Learned estimates of DFT results (not calculations):

| Crystal | Method | Remark | Ev(film) - Ev(substrate) [eV] |
|---|---|---|---|
| Fd-3m C(110)/P-3m1 Nd₂O₂S(01-11) interface | ML-r2SCAN+rVV10 with HSE06 band edges | 4f levels left out | 0.52 |
| Pnma CaTiO₃(001)/R-3 ZnPtF₆(01-12) interface | ML-r2SCAN+rVV10 with HSE06 band edges | - | 0.72 |
| Pnma CaTiO₃(010)/Pnma Ca₂Si(011) interface | ML-r2SCAN+rVV10 with HSE06 band edges | - | -3.78 |
| R-3m CuAlO2(01-12) on I-42d AgGaTe2(110) | ML-r2SCAN+rVV10 with HSE06 band edges | - | -1.11 |
| P-1 In₄Sn₃O₁₂(01-1)/Pnma SnS(100) interface | ML-r2SCAN+rVV10 with HSE06 band edges | - | -2.90 |
| R-3m NaRhO₂(10-14)/R-3m Ba₃P₂O₈(01-15) interface | ML-r2SCAN+rVV10 with HSE06 band edges | - | 2.59 |
| Pnma Sr₂Ge(001)/P-6c2 BaTiSi₃O₉(11-20) interface | ML-r2SCAN+rVV10 with HSE06 band edges | - | 4.24 |
| P63/mmc CuScO2(11-20) on Pm-3m BaZrO3(100) | ML-r2SCAN+rVV10 with HSE06 band edges | - | 1.60 |
| Pnma TcP₃(100)/P4/nmm SrTiN₂(001) interface | ML-r2SCAN+rVV10 with HSE06 band edges | - | -0.16 |
| Pnma BaBr₂(001)/Fd-3m Si(110) interface, fit 2 | ML-r2SCAN+rVV10 with HSE06 band edges | - | -2.63 |
| Fm-3m NaH(100)/I-42d SiO₂(001) interface | ML-r2SCAN+rVV10 with HSE06 band edges | - | 3.80 |
| P-3m1 BaMg₂Bi₂(0001)/Pn-3m SiC₂N₄(100) interface | ML-r2SCAN+rVV10 with HSE06 band edges | - | 3.01 |
| Fm-3m SrF₂(111)/Fm-3m GeTe(100) interface | ML-r2SCAN+rVV10 with HSE06 band edges | - | -5.47 |
| P63/mmc WSe2(0001) on I-42d CuInSe2(110), fit 2 | ML-r2SCAN+rVV10 with HSE06 band edges | - | 0.29 |
| R-3c Fe₂O₃(0001)/P-4m2 Ga₂AsP(100) [zincblende (110)] interface, fit 3 | ML-r2SCAN+rVV10 with HSE06 band edges | - | -1.77 |
| Fm-3m NaF(100) on Pmc21 AlInN2(100) [wurtzite (11-20)] | ML-r2SCAN+rVV10 with HSE06 band edges | - | -5.24 |
| Fm-3m ZrO₂(111)/P2₁/c TaON(11-1) interface | ML-r2SCAN+rVV10 with HSE06 band edges | - | -1.16 |
| Pnma LaRhO3(100) on P-3m1 AgScSe2(10-14), fit 2 | ML-r2SCAN+rVV10 with HSE06 band edges | - | -0.91 |
| F-43m NbRuSb(110) on P3121 AlAsO4(01-12) | ML-r2SCAN+rVV10 with HSE06 band edges | - | 4.16 |
| Pnma La₂TiO₅(001)/F-43m InSb(110) interface | ML-r2SCAN+rVV10 with HSE06 band edges | - | -2.82 |
| Fm-3m Mg₂Si(110)/P-3c1 Mg₄Ta₂O₉(0001) interface | ML-r2SCAN+rVV10 with HSE06 band edges | - | 4.46 |
| F-43m InSb(100) on R-3m CsICl2(01-12) | ML-r2SCAN+rVV10 with HSE06 band edges | - | 1.91 |
| P-43m Cu3TaSe4(110) on P63/mmc WSe2(0001) | ML-r2SCAN+rVV10 with HSE06 band edges | - | 0.34 |
| P-3m1 MgO₂H₂(0001)/I-42d CuGaSe₂(101) interface | ML-r2SCAN+rVV10 with HSE06 band edges | - | -0.17 |
| P-3m1 CaI2(0001) on Pmmn CrSBr(001) | ML-r2SCAN+rVV10 with HSE06 band edges | - | 0.16 |
| R-3c FeBO3(0001) on P63/mmc InGaO3(10-10), fit 2 | ML-r2SCAN+rVV10 with HSE06 band edges | - | -0.90 |
| P-3m1 Sm₂O₂S(01-11)/C222₁ BaNb₂O₆(021) interface | ML-r2SCAN+rVV10 with HSE06 band edges | 4f levels left out | 1.92 |
| P63/mmc CuScO2(10-10) on P42/mnm TiO2(100) | ML-r2SCAN+rVV10 with HSE06 band edges | - | 1.71 |
| I4/mmm CaO₂(001)/F-43m BP(110) interface | ML-r2SCAN+rVV10 with HSE06 band edges | - | -0.32 |
| R-3m RbLuO₂(10-11)/R-3c Al₂O₃(11-23) interface | ML-r2SCAN+rVV10 with HSE06 band edges | - | 0.45 |
| Fd-3m Ge(100)/P6₃/mmc MoS₂(0001) interface | ML-r2SCAN+rVV10 with HSE06 band edges | - | 0.90 |
| C2/c LiTa₃O₈(010)/I4/mmm Rb₂CaH₄(001) interface | ML-r2SCAN+rVV10 with HSE06 band edges | - | -1.96 |